ML-r2SCAN+rVV10 predicts that cubic AlP (100)/palmierite-type Ba3V2O8 (0001) (remark: this method failed a lab check) has a work per unit area to separate the interface into two free surfaces of 1.04 J/m². ML-r2SCAN+rVV10 predicts that hexagonal Ti2AlC (0001)/trigonal HfSe2 (0001) (remark: this method failed a lab check) has a work per unit area to separate the interface into two free surfaces of 2.15 J/m².